Within ML-DFT-r2SCAN, Al2SnS (I-42d) is found to have an absolute infrared intensity of the most intense band of 666 km/mol.

Ti3O3N2 (P21/m) was studied in ML-DFT-r2SCAN, where its absolute infrared intensity of the most intense band equals 4771 km/mol.

MgHgS₂ (Cm, no. 8) was studied in ML-DFT-r2SCAN, where its absolute infrared intensity of the most intense band equals 303 km/mol.

SrBiO(PO₄) (P-1, no. 2) was studied in ML-DFT-r2SCAN, where its absolute infrared intensity of the most intense band equals 1253 km/mol.